Values estimated by a neural network for real and hypothetical materials (not simulated directly)

monolayer h-BN on 1T-TaS2 was studied in ML-r2SCAN+rVV10, where its work per unit area to rigidly separate the interface equals 0.3 J m⁻².
Pd₄IrCo₄ (I4/mmm) was studied in ML-r2SCAN meta-GGA, where its plasma frequency ωp equals 5.4 eV.
The (041) surface plane of Nb₉Ti₉Se₄ (Pbam) was studied in ML-r2SCAN meta-GGA, where its surface energy γ equals 1.7 J m⁻².
crystalline Hf₃Al/a-Al₂O₃ was studied in ML-r2SCAN meta-GGA (remark: a learned potential made the glass), where its unrelaxed Wad equals 3.6 J m⁻².
Within ML-r2SCAN meta-GGA, Sr3Y2Zn13Ir2 (R-3m) is found to have an estimated bandgap energy of 0.0 eV.
Mn₃BaAg₄F₈ (C2/m) was studied in ML-r2SCAN meta-GGA, where its plasma frequency ωp equals 2.4 eV.
Within ML-r2SCAN meta-GGA, a dilute Ni solute in Au (Fm-3m) is found to have a solution energy relative to the elemental solute of 0.5 eV.
The (111) surface plane of MnZrZn₂ (Fm3̄m) was studied in ML-r2SCAN meta-GGA, where its electron work function equals 3.9 eV.
Within ML-HSE06 hybrid DFT, CrInO2 (R-3m) is found to have an estimated bandgap energy of 0.0 eV.
cubic Ir(111)/hexagonal NiSb(0001) was studied in ML-r2SCAN+rVV10 (remark: this method failed a lab check), where its work of separation equals 4.0 J m⁻².
SrTiO3/CaHfO3 on PbSnO3(001) was studied in an ML model of a dielectric-dependent hybrid with spin–orbit coupling (remark: this method failed a lab check), where its ΔEv (SrTiO₃ relative to CaHfO₃) equals 0.8 eV.
amorphous Bi83Mg17 oxide was studied in ML-r2SCAN meta-GGA (remark: a learned potential made the glass), where its zero-frequency dielectric constant equals 23.
Within ML-r2SCAN meta-GGA, Zn₂BeP₂ (I4̄2d) is found to have an effective mass of electrons of 0.3 m0.
KCsCl₂ (P4/nmm) was studied in ML-r2SCAN+rVV10, where its hole effective mass mh* equals 4 m0.
Within ML-r2SCAN meta-GGA, an isolated Au impurity in Al is found to have a solution energy relative to the elemental solute of -0.5 eV.
Arsenic vacancy (V_As) diffusion in Te₃As₄S₃ (C2/m) (ion charge: 3, path: the easiest) was studied in ML-HSE06 on a learned potential's paths, where its migration barrier equals 0.8 eV.
HfAl₆Sr₇O₁₈ (R3̄) (absolute temperature 300 K) was studied in ML-r2SCAN meta-GGA, where its κ_lat without phonon-isotope scattering equals 1.4 W/mK.
A calcium atom occupying an yttrium lattice site (Ca_Y) in YB₃O₆ (Ibam) (at the allowed chemical potentials that minimize its formation energy) was studied in ML-r2SCAN with HSE06 band edges (remark: further charges may be stable), where its energy of defect formation with the Fermi level at the gap centre equals -0.5 eV.
The (001) surface plane of C₁₂H₁₈F₄O₆ (P2₁2₁2) was studied in ML-r2SCAN+rVV10, where its surface energy γ equals 0.2 J m⁻².
Within ML-r2SCAN+U, the (100) surface plane of La₂Cu₂BaF₁₂ (Pca2₁) is found to have a surface energy γ of 0.5 J m⁻².
Within ML-r2SCAN meta-GGA, InY₄Ag₃ (P4/mbm) is found to have a plasma frequency ωp of 3.5 eV.
The (001) surface plane of GaSi₅ (Cm) was studied in ML-r2SCAN meta-GGA, where its *NH₃ adsorption energy ΔE from r2SCAN equals -1.0 eV.
amorphous Ge–Sb–Te–Se (36 at.% Ge, 21 at.% Sb, 11 at.% Te and 32 at.% Se) was studied in ML-r2SCAN with HSE06's shift (remark: a learned potential made the glass; this method failed a lab check), where its estimated Tauc bandgap Eg equals 0.5 eV.
Within ML-r2SCAN meta-GGA, the (201) surface of TaNb6Bi (Pm-3) is found to have an electron work function of 4.0 eV.